Calculated results with some random noise added

approximate HSE06 gives a nearest-neighbor $\mathrm{Y_{Zr}}$–$\mathrm{La_{Zr}}$ pair in monoclinic ZrO$_{2}$ a binding energy of the complex for $\mathrm{La_{Zr}}^{×}$ + $\mathrm{Y_{Zr}}^{×}$ → ($\mathrm{La_{Zr}}$-$\mathrm{Y_{Zr}}$)$^{×}$ (energy released on pairing) of 0.47 eV.